Calculated results with some random noise added

At the approximate HSE06 level, a single C atom replacing Al and Ti at a site normally held by Al side by side in α-Al2O3 (remark: C_Al–Ti_Al(-1) has rearranged away from the named sites; C_Al–Ti_Al(-3) has rearranged away from the named sites) shows a transition level above valence band (-1/-3) of 5.96 eV.